## HgTeO3 (space group Pnma), neutral O vacancy, O-rich
ML-r²SCAN results
defect formation energy: 2.22 eV

## SrH2(011)/Hf3Ge2(100)
ML-r²SCAN+rVV10 results
remark: this method failed a lab check
W_sep: 1.84 J/m2

## largely disordered Be3Pt/amorphous ZrO2 gate stack, with 2 O/nm² at the interface
ML-r²SCAN results
remark: a learned potential made the glass
W_sep (unrelaxed): 4.00 J/m2

## zirconium tetrachloride (space group P2/c), at 300 K
ML-r²SCAN+rVV10 results
isotopically pure κ_ph: 0.79 W/(m·K)

## SiGe(110)/BaSnO3(110), coincidence cell 2
ML-r²SCAN+rVV10 with HSE06 band edges results
VBO (SiGe − BaSnO3): 3.11 eV

## PdI2O6 (space group P-31m)
ML-r²SCAN results
electron effective mass m*: 1.77 m_0

## Ag2O(110)/InP(110)
ML-r²SCAN+rVV10 results
remark: this method failed a lab check
W_sep: 1.61 J/m2

## W(110) deposited on scheelite-structured CaWO4(112)
ML-r²SCAN+rVV10 results
remark: this method failed a lab check
W_sep: 1.21 J/m2

## K2UNp2Se6 (space group C2/m)
ML-r²SCAN+rVV10 results
electron effective mass m*: 2.65 m_0

## Ca3TiC3 (space group Cmcm), (110) surface plane, from the bulk band edges
ML-HSE results
ionization potential: 2.61 eV

## Ba2CuLiO6 (space group Pba2)
ML-r²SCAN+U results
remark: without LO-TO splitting
highest-frequency Γ mode without LO–TO splitting: 867 1/cm

## RaB69N6 (space group C2/m)
ML-r²SCAN results
E_form: -0.29 eV/atom

## SrLuSi4N7 (space group P6_3mc)
ML-r²SCAN results
electron effective mass m*: 0.46 m_0

## EuZr(BO3)2 (space group R-3)
ML-HSE results
static dielectric constant ε_0: 11.7

## a-Se-Ag-Sn (5 at.% Ag and 5 at.% Sn, balance Se)
ML-r²SCAN+rVV10 results
remark: a learned potential made the glass
modulus of elasticity: 15.6 GPa

## YCuSi2 (space group Cmcm)
ML-r²SCAN+rVV10 results
bulk elastic modulus: 115 GPa

## amorphous Fe47Ni24B26Sr3
ML-r²SCAN results
remark: a learned potential made the glass; the modulus is about 15% above a fully relaxed glass's
modulus of elasticity: 152 GPa

## ScTi2VTe6 (space group P2/c)
ML-r²SCAN results
estimated energy band gap: 0.00 eV

## PbTa4O9 (space group P2/c), (101) surface, from the bulk band edges
ML-r²SCAN+U results
ionization potential: 4.19 eV

## Y6TiGa (space group I4/mmm)
ML-r²SCAN results
estimated energy band gap: 0.00 eV

## monolayer h-BN on Ta(110)
ML-r²SCAN+rVV10 with HSE06 band edges results
remark: this method failed a lab check
n-SBH: 3.16 eV

## TiS2(0001)/PtF4(010), coincidence cell 2
ML-r²SCAN+rVV10 with HSE06 band edges results
VBO (TiS2 − PtF4): 2.30 eV

## Au(110)/tetragonal GeO2(110)
ML-r²SCAN+rVV10 results
remark: this method failed a lab check
W_sep: 0.86 J/m2

## K5AuP2 (space group P6_3/mmc)
ML-r²SCAN results
electron effective mass m*: 0.33 m_0

## Zn0.5Cd0.5Se/In0.3125Al0.6875As heterojunction, coherently strained to (001)-oriented GaAs
ML-HSE06 + spin-orbit coupling results
remark: this method failed a lab check
CBO (In0.3125Al0.6875As − Zn0.5Cd0.5Se): 0.66 eV

## NaWO4 (space group Cmmm)
ML-HSE results
estimated energy band gap: 2.46 eV

## Tm2Cr3Se6 (space group C2/m)
ML-r²SCAN results
bulk elastic modulus: 63 GPa

## Ba4Zn3 (space group I4/mmm), (110) surface
ML-r²SCAN results
E_vac − E_F: 2.48 eV

## BaSn0.25Ti0.75O3/Ba0.5Pb0.5TiO3 on SrTiO3(001)
an ML model of a dielectric-dependent hybrid + spin-orbit coupling results
remark: this method failed a lab check
VBO (BaSn0.25Ti0.75O3 − Ba0.5Pb0.5TiO3): -1.08 eV

## pyrochlore Sm2Tc2O7, at 300 K
ML-r²SCAN results
isotopically pure κ_ph: 4.0 W/(m·K)

## Ta3W4C3 (space group P4/nmm), (111) surface plane
ML-r²SCAN results
surface energy σ: 3.03 J/m2

## magnesium telluride (space group P2_13), interchange of one Te atom and one Mg atom, charge: 0
ML-r²SCAN+rVV10 results
formation energy of a pair of neighbouring anti-site defects: 4.91 eV